Estimated by a model fitted to DFT

Formula & Space group & System & Functional & Result \\
\hline
C & Fd-3m & -2 state of interstitially diffusing S, diamond-cubic & ML-HSE06 & migration energy 4.08 eV \\
HfO2 & Pca21 & Ni migration by the interstitial mechanism, polar orthorhombic, charge +1 & ML-predicted r2SCAN & migration energy 1.65 eV \\
Ir & - & F on Ir moving with a neighbouring V_Ir, fcc & ML-estimated r2SCAN & migration barrier 1.48 eV \\
cuprite Cu2O & - & +2 state of interstitial Be atoms & ML-estimated HSE06 & rate-limiting migration barrier 0.65 eV \\
GaSb & F-43m & Zr(Ga) diffusing via V(Ga) carrying total charge -1, zinc-blende & surrogate r2SCAN & migration barrier 1.81 eV \\
SnO & P4/nmm & S migration by the vacancy mechanism, tetragonal, on O's site, paired with a vacancy of O, charge +2 & ML-estimated r2SCAN & migration enthalpy 1.47 eV \\
orthorhombic YF3 & - & 0 state of S_F with a neighbouring V_F & ML-HSE06 & migration barrier 1.03 eV \\
zinc-blende ZnS & - & Br_i in charge state -1 & estimated r2SCAN & migration enthalpy 0.63 eV \\
anatase TiO2 & - & interstitially diffusing Ta in the +3 charge state & estimated r2SCAN & long-range migration barrier 1.45 eV \\
rock-salt TaC & - & Zn_C–V_C pair & ML-predicted r2SCAN & rate-limiting migration barrier 3.98 eV \\
NiSi2 & Fm-3m & Cd on the Si site paired with a Si vacancy, fluorite-type & ML-r2SCAN & migration barrier 2.07 eV \\
SiC & P63mc & Mg substituting C and migrating via a C vacancy with charge -4, 4H & estimated r2SCAN & kinetic barrier to long-range diffusion 4.01 eV \\
BeO & P63mc & Au_int in the 0 charge state, wurtzite & estimated r2SCAN & migration barrier 0.75 eV \\
CdTe & F-43m & vacancy-mediated S diffusion, zinc-blende, on Te's site, paired with a vacancy of Te, charge +2 & surrogate r2SCAN & migration barrier 1.15 eV \\
fluorite CaF2 & - & interstitial Hf in the +2 charge state & ML-estimated r2SCAN & migration barrier 2.13 eV \\
Si2N2O & Cmc21 & silver migration by the interstitial mechanism, orthorhombic, charge +2 & ML-predicted r2SCAN & rate-limiting migration barrier 0.69 eV \\
germanium & - & Si interstitial, q = +2 & estimated HSE06 & hopping barrier for long-range diffusion 1.03 eV \\
β-Si3N4 & - & Zn_i in charge state 0 & estimated r2SCAN & diffusion barrier 0.14 eV \\
θ-Al2O3 & - & Ag atom at an interstitial site in the +2 charge state & ML-predicted r2SCAN & energy barrier for diffusion (excluding formation) 0.37 eV \\
rock-salt MgO & - & As interstitial with charge +1 & ML-r2SCAN & long-range migration barrier 1.08 eV \\
zinc-blende GaP & - & vacancy-assisted Re on Ga sites (with V_Ga) carrying total charge +1 & surrogate r2SCAN & hopping barrier for long-range diffusion 2.46 eV \\
In2O3 & - & Si in interstitial configuration in the +2 charge state, bixbyite & estimated HSE06 & rate-limiting migration barrier 1.58 eV \\
BN & P63/mmc & mobile interstitial Br [+3], hexagonal & ML-predicted r2SCAN & activation energy for migration 0.68 eV \\
BAs & F-43m & Cr interstitial [+1], zinc-blende & surrogate r2SCAN & migration enthalpy 1.99 eV \\
ZrO2 & P21/c & Al migration by the interstitial mechanism, monoclinic, charge -1 & ML-estimated HSE06 & energy barrier for diffusion (excluding formation) 2.19 eV \\
SrTiO3 & - & -1 state of O-site N with an adjacent O vacancy, tetragonal & surrogate HSE06 & energy barrier for diffusion (excluding formation) 2.29 eV \\
YOF & - & interstitially diffusing Pd in charge state 0, rhombohedral & ML-estimated HSE06 & migration barrier 1.35 eV \\
GeO2 & - & Mo in interstitial configuration in the +6 charge state, rutile & ML-r2SCAN & diffusion barrier 1.74 eV \\
ZrSiO4 & I41/amd & C migration by the interstitial mechanism, zircon-type, charge 0 & surrogate r2SCAN & rate-limiting migration barrier 1.68 eV \\
fluorite-type CoSi2 & - & Au_Si with a neighbouring V_Si & ML-predicted r2SCAN & migration enthalpy 1.71 eV \\
In0.5Ga0.5As, with In and Ga in alternate (001) planes (the real alloy is mostly random) & - & Ti on interstitial sites carrying total charge +4 & surrogate r2SCAN & long-range migration barrier 1.49 eV \\
Ga2O3 & - & Mo_Ga–V_Ga pair carrying total charge -2, β-phase & ML-estimated r2SCAN & migration energy 2.43 eV \\